Crystal & Symmetry & Case & Method & Result \\
\hline
SrFeMnN2 & P2/c & - & ML-DFT (r2SCAN) & cohesive energy 4.40 eV/atom \\
Mn2Zn7Co2Pt2O16 & R-3 & neutral O vacancy & ML-r2SCAN+U & change in total cell magnetization due to one vacancy 0.005 μ_B \\